Estimated by a model fitted to DFT

Calculations on CuSe2 (101) (Pnnm) grown on LiCoO2 (10-14) (R-3m) with ML-estimated r2SCAN+rVV10 (remark: this method failed a lab check: work of separation) yield an interfacial work of separation of 1.03 J/m^2.

Calculations on Sc2C (0001) (P-3m1) grown on InAs (110) (F-43m) with ML-estimated r2SCAN+rVV10 (remark: this method failed a lab check: work of separation) yield an interfacial work of separation of 2.2 J/m^2.

With ML-estimated r2SCAN+rVV10, we obtain for ZnGeO3 (0001) (R-3) grown on Li2O (111) (Fm-3m) an interfacial work of separation of 1.18 J/m^2.

Calculations on TmTl (100) (Pm-3m) grown on ScSb (100) (Fm-3m) with ML-estimated r2SCAN+rVV10 yield an interfacial work of separation of 1.74 J/m^2.

Calculations on PdCoO2 (0001) (R-3m) grown on SrCl2 (110) (Fm-3m) with ML-estimated r2SCAN+rVV10 (remark: this method failed a lab check: work of separation) yield an interfacial work of separation of 1.22 J/m^2.

Calculations on Nb2C (100) (Pnma) grown on CuInO2 (01-12) (R-3m) with ML-estimated r2SCAN+rVV10 (remark: this method failed a lab check: work of separation) yield an interfacial work of separation of 2.55 J/m^2.

With ML-estimated r2SCAN+rVV10, we obtain for CoPt (100) (P4/mmm) grown on V3Si (100) (Pm-3n) an interfacial work of separation of 4.53 J/m^2.

Calculations on TiSb2 (101) (I4/mcm) grown on CeO2 (111) (Fm-3m) with ML-estimated r2SCAN+rVV10 (remark: this method failed a lab check: work of separation) yield an interfacial work of separation of 1.57 J/m^2.